Surrogate-model predictions

compound & functional & remark & interfacial work of separation [J/m^2] \\
\hline
D8m W₅Si₃(100) with an orthorhombic Nb₂B₃(010) overlayer & surrogate r²SCAN+rVV10 & - & 2.92 \\
orthorhombic WP₂(111) with a cubic VN(100) overlayer & surrogate r²SCAN+rVV10 & - & 1.79 \\
tetragonal Ba₂ZrO₄(001) with a rhombohedral CuAlO₂(011̄2) overlayer & surrogate r²SCAN+rVV10 & - & 0.98 \\
Sr(001)/orthorhombic perovskite-type SrSnO₃(001) interface & surrogate r²SCAN+rVV10 & this method failed a lab check: a work of adhesion's change between two substrates & 2.4 \\
P42/mnm GeO2(110) on Pm-3m Na3OCl(110) & surrogate r²SCAN+rVV10 & - & 0.81 \\
trigonal CaO₂H₂(0001) with a body-centered cubic Ta(110) overlayer & surrogate r²SCAN+rVV10 & this method failed a lab check: work of separation & 0.37 \\
NiAl(110)/rock salt-type VN(001) interface & surrogate r²SCAN+rVV10 & this method has passed no lab check, and failed one on pairs that react & 1.56 \\
bcc Cr(110) with an orthorhombic Mo₂C(101) overlayer & surrogate r²SCAN+rVV10 & - & 4.2 \\